Estimates for ideal, clean interfaces

## Fm-3m Cu(111) on Imma SiB3(100)
surrogate r²SCAN+rVV10 results
remark: this method failed a lab check: work of separation
work of separation: 2.96 J/m²

## Ce(111) on N-ended Ta2N(0001) (ε-Fe2N structure)
surrogate r²SCAN+rVV10 results
remark: this method has passed no lab check, and failed one on pairs that react
work of separation: 3.49 J/m²

## tetragonal Pt3Ge(101) grown on tetragonal SrHCl(001)
surrogate r²SCAN+rVV10 results
remark: this method failed a lab check: work of separation
work of separation: 0.47 J/m²

## tetragonal W2B(211) grown on SiC(110) [F-43m]
surrogate r²SCAN+rVV10 results
remark: this method failed a lab check: work of separation
work of separation: 4.04 J/m²

## P63/mmc Ti(0001) on P-3m1 Ag2BaS2(10-11)
surrogate r²SCAN+rVV10 results
remark: this method failed a lab check: work of separation
work of separation: 2.15 J/m²

## cubic CuI(100) grown on hexagonal MgMoN2(10-12)
surrogate r²SCAN+rVV10 results
work of separation: 0.8 J/m²

## orthorhombic NiGe(101) grown on hexagonal Ti2AlN(0001)
surrogate r²SCAN+rVV10 results
work of separation: 4.59 J/m²

## tetragonal PbClF(001) grown on tetragonal HfO2(001)
surrogate r²SCAN+rVV10 results
work of separation: 0.32 J/m²

## cubic HfW2(100) grown on cubic ScAl3(100)
surrogate r²SCAN+rVV10 results
work of separation: 4.11 J/m²

## hexagonal AlN(11-20) grown on cubic PrN(100)
surrogate r²SCAN+rVV10 results
work of separation: 2.48 J/m²

## cubic LaPt2(110) grown on trigonal Er2O2Se(01-11)
surrogate r²SCAN+rVV10 results
remark: this method failed a lab check: work of separation
work of separation: 1.36 J/m²

## cubic HfB12(111) grown on hexagonal AuSn(0001)
surrogate r²SCAN+rVV10 results
work of separation: 2.84 J/m²